Estimates, from a fitted model

Each compound, then its ML-estimated refractive index
BaCaNdAl5O11 1.73
Mg3Al2O6 1.71
Mo3BiRb3O12 1.86
C3As4 2.89
TeO7Cl2 1.71
Mn2CS3Cl 2.22
MnNa3AsCO7 1.59
Ti2Mn2TeO8 2.20
Ga0.1As0.9 3.96
Hf2Sm2O7 2.04
LiInTe2O6 2.01
CsPH2SeO3 1.65
Ba0.32Sr0.264Cd0.35Cu0.066F2 1.49
FeCsP3HO10 1.68
Na6S2BrO8F 1.47
FeK2F6 1.49